Machine-learning estimates, not calculations

ML-r2SCAN+rVV10 predicts that a trigonal SiTe$_{2}$(10$\bar{1}$0)/orthorhombic MoP$_{2}$(111) junction has an ideal work of separation of 1.12 J/m^2.
ML-r2SCAN+rVV10 predicts that Os(0001) on LaScO3(001) (orthorhombic perovskite structure) (remark: this method failed a lab check: a work of adhesion's change between two substrates) has an ideal work of separation of 1.65 J/m^2.
ML-r2SCAN+rVV10 gives a trigonal Sb$_{2}$Te(0001)/wurtz-stannite Cu$_{2}$MgSiS$_{4}$(010) junction (remark: this method failed a lab check: work of separation) an ideal work of separation of 0.3 J/m^2.
ML-r2SCAN+rVV10 gives P4132 Nb3Al2C(110) on Fm-3m ZrO2(110) (remark: this method failed a lab check: work of separation) an ideal work of separation of 2.4 J/m^2.
ML-r2SCAN+rVV10 gives Ce(001) deposited on SrO-terminated SrTiO$_{3}$(001) (cubic perovskite type) (remark: this method failed a lab check: a work of adhesion's change between two substrates) an ideal work of separation of 1.33 J/m^2.
ML-r2SCAN+rVV10 predicts that Fm-3m Cu(111) on P6422 TaSi2(10-10) has an ideal work of separation of 3.04 J/m^2.
ML-r2SCAN+rVV10 predicts that a face-centered cubic Ag(100)/cubic ZnFe$_{2}$O$_{4}$(100) junction (remark: this method failed a lab check: work of separation) has an ideal work of separation of 1.45 J/m^2.
ML-r2SCAN+rVV10 predicts that a NaCl-type NaH(100)/trigonal BaMg$_{2}$Bi$_{2}$(0001) junction has an ideal work of separation of 0.51 J/m^2.